USnCl6 (C2/m) was studied in ML-HSE06, where its estimated E_g (direct) equals 2.78 eV. Within ML-HSE06, Ca12H17ClO3 (P41) is found to have an estimated E_g (direct) of 4.65 eV. MnSc3O8 (manganese scandium oxide) (#186) was studied in ML-r2SCAN+U, where its estimated E_g (direct) equals 0.81 eV. Within ML-HSE06, LiMgAsO4 (Pnma) is found to have an estimated E_g (direct) of 5.83 eV. Within ML-r2SCAN, CaAlCdF7 (calcium aluminum cadmium fluoride) (#107) is found to have an estimated E_g (direct) of 5.82 eV. Within ML-r2SCAN+rVV10, RbCd4BiAs4 (P2/m) is found to have an estimated E_g (direct) of 0.36 eV. PrCa2AgF8 (praseodymium calcium silver fluoride) (#1) was studied in ML-HSE06 (remark: 4f levels left out), where its estimated E_g (direct) equals 5.29 eV. Within ML-r2SCANh, Ca3Cd2O7 (calcium cadmium oxide) (#36) is found to have an estimated E_g (direct) of 2.66 eV.